Approximate values from a learned model for known or invented materials (not simulated directly).

[ML-r²SCAN+U] barium yttrium oxide (BaY2O4) in Pnma: phonon free energy F_ph(200 K) = 37.6 meV atom⁻¹
[ML-r2SCAN meta-GGA] B2LaPd in Cmcm: width of the hyperbolic frequency range = 0.000 eV
[ML-r²SCAN+U] NbNiO10TaTe2 in P-1: Curie–Weiss temperature = -9 K
[ML-r²SCAN shifted to the HSE06 gap] Ac3Al2IrO9 in P-3m1: optical birefringence (λ → ∞) = 0.0060
[ML-r2SCAN meta-GGA] Cu2FeRh3 in P-3m1: crystal density = 10.6 g/cc
[ML-r²SCAN+rVV10] As2GeLa4S in P2/m: imaginary part of the interband dielectric function at 5 eV = 7.77
[ML-r2SCAN meta-GGA] Ni2W7 in P-31m: ε′(633 nm) = 0.3
[ML-r2SCAN meta-GGA] Al3CoSn4Sr2 in P-4m2: formation enthalpy with spin-orbit coupling = -0.26 eV/atom
[ML-r²SCAN+rVV10] Y4SiTe2Se in P2/m: universal elastic anisotropy index = 0.95
[ML-r²SCAN+rVV10] Br2F8Pt in P-1, at 300 K: v_median of heat-carrying phonons = 1.48 km/s
[ML-r2SCAN meta-GGA] ErTm3InGa3O12 in R-3, at 300 K: median relaxation time τ of the heat carriers = 17.4 ps
[ML-r²SCAN+U] MgNi2O3 in P42/mnm: fractional change in magnetic moment per fractional change in volume = 0.11
[ML-r2SCAN meta-GGA] Sc2O2(SeO4) in C2/c: valence-band Fröhlich constant = 5.1
[ML-r2SCAN meta-GGA] AlGa7In4Zn4 in P-3: transverse acoustic velocity = 1.52 km/s
[ML-r²SCAN+rVV10] NbVW2S8 in R3m: imaginary part of the interband dielectric function at 1.5 eV = 1.78
[ML-r2SCAN meta-GGA] Ir5Ti6V in Immm: volume = 14.7 A^3/atom